Estimated by a model fitted to DFT

Calculations on a nearest-neighbor pair of a Sr_Sc substitution and Sn at a Sc site in cubic Sc2O3 with ML-estimated HSE06 yield a binding energy (positive if they attract) (between neutral defects) of 4.53 eV.

Calculations on Te on Ge's site next to Te on Ge's site in germanium with ML-predicted HSE06 yield a neutral-state association energy of -0.13 eV.